Estimated by a model fitted to DFT

At the estimated r2SCAN level, substitutional In on the C sublattice diffusing with a C vacancy, q = 0 in SiC (4H) shows a kinetic barrier to long-range diffusion of 5.66 eV.